Formula	Symmetry	Functional	Remark	Estimated band gap [eV]
Ru4Nb5B	Pm, No. 6	ML-r2SCAN meta-GGA	-	0.00
Pd2Sr2Ge	C2/c, No. 15	ML-r2SCAN meta-GGA	-	0.00
Mg5AgZn4	P4/mmm	ML-r2SCAN meta-GGA	-	0.00
B2O3	P6_1, No. 169	ML-r2SCAN meta-GGA	-	7.66
TiPtO4	Cmmm, No. 65	ML-r2SCAN meta-GGA	-	0.16
LiY2CuSi2Rh	R-3, No. 148	ML-r2SCAN meta-GGA	-	0.00
PbRu2SnO6	I-4m2, No. 119	ML-r2SCAN meta-GGA	-	0.00
Ga2MgSiN4	R-3, No. 148	ML-vdW-DF-cx	-	2.55
Zr2BaN3	P-3m1, No. 164	ML-r2SCAN meta-GGA	-	0.00
Pd7Zn8	Immm	ML-r2SCAN meta-GGA	-	0.00
AlNd3O6	P4_2/n, No. 86	ML-TASK	4f levels left out	5.59
HfSc3Si4O13N	C2/m, No. 12	ML-r2SCAN meta-GGA	-	3.44
NH4Cu2F5·NH3	Cc, No. 9	ML-r2SCAN+rVV10	-	1.47
Mg3Sb2As2O6F6	P-1, No. 2	ML-r2SCAN+rVV10	-	4.08
NaSc2NpO6	P21/c	ML-r2SCAN meta-GGA	-	1.08
Rh4Sc5Si6	Immm, No. 71	ML-r2SCAN meta-GGA	-	0.00
Co4Ga2Zr2Hf3Lu	P4/mmm, No. 123	ML-r2SCAN meta-GGA	-	0.00
SnZnNa2Se4	I-4, No. 82	ML-r2SCAN meta-GGA	-	1.92
CuCd2BiS4	I-4	ML-r2SCANh	-	1.13
Mo4Cu2Ba9O22	Cm, No. 8	ML-r2SCAN meta-GGA	-	1.06
ZnPt4Ca2Sb3	P-4m2, No. 115	ML-r2SCAN meta-GGA	-	0.00
PrH7Pd7RhI	Cm, No. 8	ML-optB86b-vdW	4f levels left out	0.00
Er6Mg3Si2Pt2	P2/m, No. 10	ML-r2SCAN meta-GGA	4f levels left out	0.00
Sm3GaScS7	P63	ML-r2SCAN meta-GGA	4f levels left out	0.00